Machine-learning estimates, not calculations

ML-HSE06 run on 4H-silicon carbide in P63mc, silver–vacancy complex (AgC–VC) finished: binding energy (positive if they attract) (Ag_C(-1) + v_C(0) → Ag_C–v_C(-1)) = 3.66 eV
ML-estimated HSE06 run on monoclinic hafnium oxide in P21/c, arsenic–vacancy complex (AsHf–VO) finished: binding energy (positive if they attract) (As_Hf(-1) + v_O(+1) → As_Hf–v_O(0)) = 1.54 eV
estimated HSE06 run on monoclinic gallium oxide, calcium–yttrium complex (CaGa–YGa) (remark: shallow levels aren't counted) finished: transition level below conduction band (+1/0) = 3.63 eV
ML-estimated HSE06 run on gallium nitride (GaN), manganese interstitial migration, charge state 0 finished: migration barrier = 0.92 eV
ML-estimated HSE06 run on diamond cubic Si in Fd-3m, As on Si's site next to interstitial Na finished: binding energy (positive if they attract) (Fermi level at the conduction band's bottom) = 0.09 eV
estimated HSE06 run on α-Al2O3 in R-3c, interstitial Cr next to interstitial H (remark: shallow levels aren't counted) finished: transition level above valence band (0/-1) = 6.35 eV
ML-estimated HSE06 run on bromellite (beryllium oxide), boron–copper complex (BBe–CuBe) finished: binding energy (positive if they attract) (B_Be(-4) + Cu_Be(-1) → B_Be–Cu_Be(-5)) = -1.53 eV
ML-estimated HSE06 run on CaF2 in Fm-3m, Ge migration by the interstitial mechanism, fluorite-type, charge +4 finished: migration barrier = 2.38 eV
ML-HSE06 run on tungstenite (tungsten disulfide) in P63/mmc, lanthanum–strontium complex (LaW–SrW) (remark: shallow levels aren't counted) finished: transition level above valence band (-2/-3) = 1.4 eV
estimated r2SCAN run on Ge in Fd-3m, Sb migration by the interstitial mechanism, diamond-cubic, charge -1 finished: migration barrier = 0.87 eV
estimated HSE06 run on aluminum nitride (AlN), niobium-for-aluminum substitution complexed with an interstitial vanadium atom (remark: shallow levels aren't counted) finished: transition level above valence band (+2/+1) = 2.99 eV
ML-HSE06 run on monoclinic zirconia, aluminum–arsenic complex (AlZr–AsO) (remark: shallow levels aren't counted) finished: transition level below conduction band (+2/0) = 2.43 eV
estimated HSE06 run on gallium arsenide (GaAs), lanthanum–vacancy complex (LaGa–VGa) finished: binding energy (positive if they attract) (La_Ga(0) + v_Ga(-2) → La_Ga–v_Ga(-2)) = 0.52 eV
ML-estimated HSE06 run on MgO in Fm-3m, interstitial C next to interstitial F (remark: shallow levels aren't counted) finished: transition level above valence band (-2/-3) = 5.62 eV
surrogate HSE06 run on ordered Hf0.5Zr0.5O2 in Pc, iron–sodium complex (Fe(Zr)–Na(i)), ordered alloy finished: binding energy (positive if they attract) (Fermi level at the conduction band's bottom) = 0.78 eV
ML-HSE06 run on wurtzite ZnO in P63mc, Be on Zn's site next to N on O's site finished: binding energy (positive if they attract) (Be_Zn(0) + N_O(+3) → Be_Zn–N_O(+3)) = 1.08 eV
estimated HSE06 run on cubic Sc2O3 in Ia-3, F on O's site next to W on Sc's site finished: binding energy (positive if they attract) (F_O(+1) + W_Sc(-1) → F_O–W_Sc(0)) = 0.68 eV
ML-r2SCAN run on α-quartz silica in P3221, copper interstitial migration, charge state 0 finished: migration barrier = 0.14 eV